Q: What does ML-r2SCAN give for a (110) slab of Ag1 Cs1 Ho2 O16 W4 (C2/c) (remark: 4f levels left out)?
A: The ionisation energy is 5.98 eV.

Task: estimate the ML-r2SCAN result for Ge3 Mn5 (P63/mcm).
Answer: mean linear CTE at 300 K 16.1 ×10⁻⁶ K⁻¹

Q: What does ML-r2SCAN give for H6 Ir1 Li1 Mn1 (F-43m)?
A: The clamped-ion permittivity ε∞ computed with the r2SCAN functional is 5.10.

Task: estimate the ML-r2SCAN result for amorphous Si87Au13 oxynitride with 32% N (remark: a learned potential made the glass).
Answer: static relative permittivity 6.14

Q: What does ML-r2SCAN give for Ga2AsSb(001) with a TiPt3 overlayer?
A: The interface energy is 0.59 J/m^2.

Task: estimate the ML-RPBE result for the (01-12) surface of Ti2InN (P-3m1).
Answer: ΔE_ads(CO) at the RPBE level -1.22 eV

Task: estimate the ML-r2SCAN result for Ca2 Ir1 O6 Th1 (P-62m).
Answer: hole effective mass 2.98 mₑ

Task: estimate the ML-r2SCAN with hybrid band edges result for amorphous P0.5Dy0.5O1.22N0.52 on 4H-SiC (remark: a learned potential made the glass; this method failed a lab check; 4f levels left out).
Answer: Ec(P0.5Dy0.5O1.22N0.52) - Ec(4H-SiC) 1.92 eV

Task: estimate the ML-r2SCAN result for Ag5 Al16 Ru2 V6 (Pmmn).
Answer: shear elastic modulus 78 GPa

Q: What does ML-r2SCAN give for Ba1 Hf1 In1 La3 O12 Y2 (P1)?
A: The estimated Eg is 4.70 eV.

Q: What does ML-r2SCAN+rVV10 give for Ca3 La1 Sb3 (P213)?
A: The hole effective mass is 0.35 mₑ.

Task: estimate the ML-r2SCAN result for Bi1 Mg1 O5 Y1 (Pbca).
Answer: hole effective mass 6.1 mₑ

Task: estimate the ML-r2SCAN result for Nb2 Ni1 Rh2 (C2/m).
Answer: shear elastic modulus 71 GPa

Q: What does ML-HSE06 give for a N-for-O substitution in Li2 Mn1 O6 W1 (R3) (remark: further charges may be stable)?
A: The trap level Et − Ev (−/0) is 1.92 eV.

Q: What does ML-HSE06 + spin-orbit coupling give for In0.5625Al0.4375As/Zn0.875Mg0.125S0.125Se0.875 on InP(001) (remark: this method failed a lab check)?
A: The Ev(In0.5625Al0.4375As) - Ev(Zn0.875Mg0.125S0.125Se0.875) is 0.67 eV.

Q: What does ML-r2SCAN+rVV10 give for the As2O3 homobilayer (remark: this method failed a lab check)?
A: The separation work is 0.285 J/m^2.